Properties predicted by machine learning for known or invented materials (not calculations)

compound, symmetry, system, theory, remark, result
Mo3Zr on amorphous ZrO2, -, -, ML-r²SCAN, a learned potential made the glass, unrelaxed work of separation 3.36 J/m2
monoclinic Co2La5, "C2/c, #15", -, ML-r²SCAN, -, predicted VBM–CBM gap 0.00 eV
"a-TiO2-HfO2 (43 mol% HfO2, balance TiO2)", -, -, ML-r²SCAN, a learned potential made the glass, ε_s 24.7
Ca2Ag2F7, C2/m, (001) surface, ML-r²SCAN, -, vacuum work function 6.68 eV
Nb2CS2/ML zirconium trisulfide, -, -, ML-r²SCAN+rVV10, -, unrelaxed work of separation W_sep 0.29 J/m2
orthorhombic CF2 (polytetrafluoroethylene), "Pnma, #62", -, ML-r²SCAN+rVV10, -, effective mass of electrons 1.65 m0
B4H8Cl3NiN, Cmc21, -, ML-r²SCAN+rVV10, -, ΔE_f -0.48 eV/atom
MnFeNi4, C2/m, -, "ML-r²SCAN, quasi-harmonic to first order", -, mean linear thermal expansion coefficient at 300 K from r2SCAN 11.7 10⁻⁶/K